Estimates from a network trained on simulations for possibly hypothetical materials.

AlCu2SiPSe4 (#21) / ML-r2SCAN / G-modulus: 29.8 GPa
BeSr2SbAs (#122) / ML-r²SCAN+rVV10 / G-modulus: 30.9 GPa
Cu3IrHf4 (#47) / ML-r2SCAN / G-modulus: 47.2 GPa
Ti5AlZnCu4Rh7 (P-1) / ML-r2SCAN / G-modulus: 72 GPa
ZnAu3 (#64) / ML-r2SCAN / G-modulus: 24.3 GPa
Ni3Ti2As4 (#42) / ML-r²SCAN+rVV10 / G-modulus: 61 GPa
ordered Sn0.5Ge0.25Si0.25 (#143) / ML-r2SCAN / G-modulus: 37.6 GPa
Sr2SiSb4S10 (P42/mbc) / ML-r²SCAN+rVV10 / G-modulus: 16.1 GPa
ScAuTe3 (#10) / ML-r²SCAN+rVV10 / G-modulus: 15.4 GPa
HfNaKS3 (#12) / ML-r2SCAN / G-modulus: 27.3 GPa
Al6Rh3Li (#164) / ML-r2SCAN / G-modulus: 59 GPa
Ba2ZrGa6 (P-3m1) / ML-r2SCAN / G-modulus: 29.1 GPa
Pt4Ti3CuGeSb3 (#160) / ML-r2SCAN / G-modulus: 48.8 GPa
La3MgMn2O7 (Pmm2) / ML-r²SCAN+U / G-modulus: 62 GPa
MnMg2Te3 (#44) / ML-r2SCAN / G-modulus: 13.3 GPa
WSbSe3 (#164) / ML-r²SCAN+rVV10 / G-modulus: 24.5 GPa